# Properties predicted by machine learning for known or invented materials (not first-principles results)

| Compound | Space group | Case | Functional | Remark | Result |
|---|---|---|---|---|---|
| GaAs/In0.625Al0.3125Ga0.0625As0.1875P0.8125 heterojunction (substrate: GaAs(001)) | - | - | ML-HSE06 with spin–orbit coupling | this method failed a lab check | conduction-band offset (second layer minus the first layer) 0.21 eV |
| GeSn (Sn fraction 0.0625)/GaAsP (P fraction 0.125) heterojunction (substrate: GaAs(001)) | - | - | ML-HSE06 with spin–orbit coupling | this method failed a lab check | valence-band offset (first layer minus the second layer) 0.75 eV |
| La2O3 | R-3c | - | ML-r²SCAN | - | hole mass 2.82 mₑ |
| amorphous Ta/Mg-doped SiO2 (9 cation % Ta and 7 cation % Mg) | - | - | an ML model of a learned potential | - | density (d) 2.68 g cm⁻³ |
| (001) La2Zn3In2 surface | C2/m | - | ML-r²SCAN | - | surface energy σ 0.90 J/m^2 |
| amorphous germanium-silicon-sulfur (14 at.% Ge, 16 at.% Si and 70 at.% S) | - | - | ML-r2SCAN+rVV10 | a learned potential made the glass | mass per unit volume 2.19 g cm⁻³ |
| AlSi6As | R3m | - | ML-r2SCAN+rVV10 | - | formation enthalpy -0.07 eV/atom |
| SrMgHg2P8 | Cm | - | ML-r²SCAN | - | K0 44.9 GPa |
| crystalline CdTi on top of a-HfO2, interfacial oxygen 4.5 nm⁻² | - | - | ML-r²SCAN | a learned potential made the glass | unrelaxed W_sep 3.48 J/m^2 |
| Ir2FePt5 | Ibam | (100) surface | ML-r²SCAN | - | surface energy σ 2.13 J/m^2 |
| In3Ga3PtS8 | C2/m | - | ML-r2SCAN and r2SCAN+rVV10 | - | clamped-ion dielectric permittivity ε(∞) 7.35 |
| (010) Ba2SiSb4 surface | P-1 | - | ML-r²SCAN | - | work function φ 3.61 eV |
| 4H SiC(10-10) covered by A15 Nb3Te(111) | - | - | ML-r2SCAN+rVV10 with HSE06 band edges | this method failed a lab check | n-type SBH 1.57 eV |
| single-layer BiOBr in contact with As(0001) | - | - | ML-r2SCAN+rVV10 with HSE06 band edges | this method failed a lab check | n-type SBH -0.14 eV |
| (20-1) Al2Se5 surface | C2/m | - | ML-r2SCAN+rVV10 | - | IP 5.60 eV |
| Mg3CoO4 | I4/mmm | - | ML-r2SCAN+U and HSE06 | - | static relative permittivity 10.6 |
| Co(0001)/OsB2(110) (ruthenium diboride structure) interface | - | - | ML-r2SCAN+rVV10 | this method failed a lab check | interface separation energy 4.24 J/m^2 |
| C2/m Gd3BiO3(100) on Fm-3m CaS(100) | - | - | ML-r2SCAN+rVV10 with HSE06 band edges | 4f levels left out | valence-band offset (film minus the substrate) 3.41 eV |
| (11-1) Cs8ZrMo6O24 surface | C2/m | from the bulk band edges | ML-r²SCAN | - | IP 6.09 eV |
| K4MgBe2SnSe7 | Cc | native beryllium interstitial | ML-DD-RSH-CAM | further charges may be stable | charge-state transition level (+/0) referenced to the VBM 2.28 eV |
| Sr2RuGa3 | P6_3/mmc | diffusion of interstitial gallium, path: the easiest | ML-r2SCAN on a learned potential's paths | - | Em 0.45 eV |
| KLiLaTaO5 | P4/nmm | - | ML-r2SCAN and HSE06 | - | clamped-ion dielectric permittivity ε(∞) 3.36 |
| Ti3V2Ni5Te20 | P222_1 | - | ML-r2SCAN+rVV10 | - | formation enthalpy -0.42 eV/atom |
| CoPt2Te6 | P-31m | neutral vacancy on the tellurium sublattice, at the Te-rich extreme | ML-r²SCAN | - | formation energy 1.84 eV |